Rough figures, taken from calculations and perturbed at random

crystal, space group, case, functional, remark, result
orthorhombic HfO2, No. 29, La replacing Hf paired with Ta replacing Hf (LaHf–TaHf), approximate DFT-HSE06, -, "pairing energy (La_Hf (q = -1) + Ta_Hf (q = 0) ⇌ (La_Hf-Ta_Hf) (q = -1), positive if bound) 0.82 eV"
baddeleyite (ZrO2), -, Ca replacing Zr paired with Ge replacing Zr (CaZr–GeZr), approximate DFT-HSE06, the host may rearrange around Ca_Zr–Ge_Zr(0); the host may rearrange around Ca_Zr(0), "pairing energy (neutral pair from neutral constituents, positive if bound) 1.12 eV"
4H-SiC, -, Ge replacing Si paired with vanadium replacing Si, approximate DFT-HSE06, -, "pairing energy (Ge_Si (q = 0) + vanadium_Si (q = 0) ⇌ (Ge_Si-vanadium_Si) (q = 0), positive if bound) -0.01 eV"
bixbyite In2O3, Ia-3, N on O's site next to interstitial F, approximate DFT-HSE06, N_O–F_i(+3) can rearrange into a lower defect; N_O–F_i(+3) is lower with its parts further apart; N_O–F_i can rearrange into a lower defect; F_i can rearrange into a lower defect, "pairing energy (N_O (q = +4) + F_i (q = -1) ⇌ (N_O-F_i) (q = +3), positive if bound) 0.69 eV"